Surrogate-model predictions

ML-estimated HSE predicts that Be on Zn's site next to interstitial F in InGaZnO4 in P2/m (an ordered alloy) has an Eb (positive means attraction) for EF = Ev + Eg/2 of 0.21 eV. surrogate HSE predicts that Se on O's site next to interstitial Ga in β-Ga2O3 in C2/m has an Eb (positive means attraction) for Fermi level at the host's own trapped hole's level of -1.95 eV. ML-predicted HSE gives a defect pair of gallium-site niobium and gallium-site zinc in wurtzite GaN in No. 186 an Eb (positive means attraction) for p-type limit, EF = Ev of 0.76 eV. estimated HSE gives a defect pair of zirconium-site tungsten and a fluorine interstitial in baddeleyite (ZrO₂) an Eb (positive means attraction) for Fermi level at the host's own trapped hole's level of -0.35 eV.